Surrogate-model predictions

Q: What does surrogate r²SCAN+rVV10 give for rhombohedral SrCN2(01-12) covered by cubic ScPd3(111) (remark: this method failed a lab check: work of separation)?
A: The ideal work of separation (W_sep) is 1.01 J m-2.

Q: What does surrogate r²SCAN+rVV10 give for the Cu(001)/SrVO3(110) interface (remark: this method has passed no lab check, and failed one on pairs that react)?
A: The separation work is 1.15 J m-2.

Q: What does surrogate r²SCAN+rVV10 give for P63/mmc Ti(10-10) on I41/a CaMoO4(101) (remark: this method failed a lab check: work of separation)?
A: The ideal work of separation (W_sep) is 2.54 J m-2.

Q: What does surrogate r²SCAN+rVV10 give for CaCu5-type YCo5(10-10) covered by orthorhombic WP2(010)?
A: The ideal work of separation (W_sep) is 3.56 J m-2.

Q: What does surrogate r²SCAN+rVV10 give for P4/mmm CuAu(001) on P-6m2 NbN(10-12)?
A: The ideal work of separation (W_sep) is 3.82 J m-2.

Task: estimate the surrogate r²SCAN+rVV10 result for cubic Sc4C3(100) covered by orthorhombic Si2N2O(110).
Answer: ideal work of separation (W_sep) 3.02 J m-2

Task: estimate the surrogate r²SCAN+rVV10 result for tetragonal NiF2(100) covered by cubic ZrC(100) (remark: this method failed a lab check: work of separation).
Answer: ideal work of separation (W_sep) 0.94 J m-2

Task: estimate the surrogate r²SCAN+rVV10 result for cubic Yb(110) covered by monoclinic Ir4Si5(001).
Answer: ideal work of separation (W_sep) 2.64 J m-2

Task: estimate the surrogate r²SCAN+rVV10 result for tetragonal Ti2N(111) covered by cubic Ca(111).
Answer: ideal work of separation (W_sep) 1.83 J m-2

Q: What does surrogate r²SCAN+rVV10 give for orthorhombic Na3AgO2(001) covered by hexagonal GaN(11-20)?
A: The ideal work of separation (W_sep) is 1.3 J m-2.

Task: estimate the surrogate r²SCAN+rVV10 result for hexagonal InGaO3(0001) covered by tetragonal SnO2(101).
Answer: ideal work of separation (W_sep) 1.89 J m-2

Q: What does surrogate r²SCAN+rVV10 give for TiO2(100) (P42/mnm) covered by orthorhombic SiS2(010)?
A: The ideal work of separation (W_sep) is 0.21 J m-2.

Q: What does surrogate r²SCAN+rVV10 give for Pa-3 SrN2O6(110) on F-43m ScPdSb(110)?
A: The ideal work of separation (W_sep) is 0.88 J m-2.

Task: estimate the surrogate r²SCAN+rVV10 result for Pm-3n V3Sb(110) on Fm-3m SrCl2(110) (remark: this method failed a lab check: work of separation).
Answer: ideal work of separation (W_sep) 1.15 J m-2

Task: estimate the surrogate r²SCAN+rVV10 result for α-Ga(001) covered by cubic TiW(100) [bcc (100)].
Answer: ideal work of separation (W_sep) 3.53 J m-2

Q: What does surrogate r²SCAN+rVV10 give for body-centered cubic W(111) covered by hexagonal TaS2(0001)?
A: The ideal work of separation (W_sep) is 2.35 J m-2.

Q: What does surrogate r²SCAN+rVV10 give for I4/mcm W5Si3(100) on P6/mmm SrPd5(11-21)?
A: The ideal work of separation (W_sep) is 3.42 J m-2.

Q: What does surrogate r²SCAN+rVV10 give for rhombohedral Y2C(10-14) covered by hexagonal Zr5Si3(10-10)?
A: The ideal work of separation (W_sep) is 2.23 J m-2.

Task: estimate the surrogate r²SCAN+rVV10 result for I4/m Nb4N5(100) on I41md TaP(001).
Answer: ideal work of separation (W_sep) 3.63 J m-2

Task: estimate the surrogate r²SCAN+rVV10 result for Cmc21 Ca3Ti2O7(100) on Pnma MoO3(100).
Answer: ideal work of separation (W_sep) 0.63 J m-2

Q: What does surrogate r²SCAN+rVV10 give for tetragonal V3B2(201) covered by orthorhombic Zr3AlN(001)?
A: The ideal work of separation (W_sep) is 3.83 J m-2.

Q: What does surrogate r²SCAN+rVV10 give for Im-3m Mo(110) on P6/mmm LaZn5(11-21)?
A: The ideal work of separation (W_sep) is 3.38 J m-2.

Q: What does surrogate r²SCAN+rVV10 give for rosiaite-type PbSb2O6(11-20) covered by hexagonal Nb5N6(0001) (remark: this method failed a lab check: work of separation)?
A: The ideal work of separation (W_sep) is 3.43 J m-2.

Task: estimate the surrogate r²SCAN+rVV10 result for orthorhombic Sr3P4(010) covered by fcc Cu(111) (remark: this method failed a lab check: work of separation).
Answer: ideal work of separation (W_sep) 1.36 J m-2